Compound; Space group; Functional; Predicted band gap Eg [eV]
O6P2SnTl2; P-3m1, #164; ML-r2SCAN+rVV10; 2.9